{"formula": "a-Sc18.4Bi11.1Ti8.8O61.8", "xc": "ML-r2SCAN+rVV10", "remark": "a learned potential made the glass", "energy of formation from the elements [eV per atom]": -2.98}
{"formula": "cesium tungstate (Cs2WO4)", "sg": "No. 12", "xc": "ML-r2SCANh", "high-frequency dielectric constant": 2.59}
{"formula": "two-layer Nb2PtSe6 slab", "xc": "ML-r2SCAN+rVV10", "remark": "this method failed a lab check", "interfacial work of separation [J m-2]": 0.354}
{"formula": "Be3HgSe4(112) slab", "sg": "No. 121", "xc": "ML-r2SCAN+rVV10", "surface energy γ [J m-2]": 0.59}
{"formula": "a-Ge12.4Y12Ti11O64.7", "xc": "ML-r2SCAN", "remark": "a learned potential made the glass", "estimated band gap E_g including band-tail states [eV]": 3.42}
{"formula": "Al0.25Ga0.75As0.9375P0.0625/ZnSe on GaAs(001)", "xc": "ML-HSE06 with spin–orbit coupling", "remark": "this method failed a lab check", "barrier height for holes going from the first layer to the second layer [eV]": 0.78}
{"formula": "Ag6CoO4", "sg": "P42/nmc", "xc": "ML-r2SCAN+U", "CBM effective mass [m_e]": 0.63}
{"formula": "Rb2SeS2", "sg": "Cmc21", "xc": "ML-r2SCAN", "CBM effective mass [m_e]": 0.62}
{"formula": "interface of MgZnO (12.5% Mg) with In0.0625Al0.5625Ga0.375N (substrate: ZnO(0001))", "xc": "ML-HSE06 with spin–orbit coupling", "remark": "this method failed a lab check", "barrier height for electrons going from the first layer to the second layer [eV]": 0.62}
{"formula": "monolayer SnO on 1T-TaSe2", "xc": "ML-r2SCAN+rVV10", "unrelaxed W_sep [J m-2]": 0.24}
{"formula": "amorphous Ge52P20Te28", "xc": "ML-r2SCAN with HSE06's shift", "remark": "a learned potential made the glass; this method failed a lab check", "estimated band gap energy by the Tauc method [eV]": 0.30}
{"formula": "CdSi2AsP3", "sg": "No. 9", "case": "P vacancy, under the most favorable growth conditions for the defect", "xc": "ML-r2SCAN+rVV10 with HSE06 band edges", "remark": "further charges may be stable", "defect formation energy at mid-gap [eV]": 2.01}
{"formula": "a-Si–Ta–Y–O–N (14.9 at.% Si, 13.9 at.% Ta, 5.1 at.% Y, 54.2 at.% O and 11.9 at.% N)", "xc": "ML-r2SCAN", "remark": "a learned potential made the glass", "form. energy [eV per atom]": -2.67}
{"formula": "Cmcm La3TaO7(100) on P42/mnm SnO2(100)", "xc": "ML-r2SCAN+rVV10 with HSE06 band edges", "barrier height for holes going from the film to the substrate [eV]": 2.79}
{"formula": "crystalline RuZn on amorphous HfO2 with 2 O/nm² between them", "xc": "ML-r2SCAN", "remark": "a learned potential made the glass", "rigid work of separation [J m-2]": 1.90}
{"formula": "Rh2MgFe3(101) slab", "sg": "No. 123", "xc": "ML-r2SCAN", "work function φ [eV]": 3.91}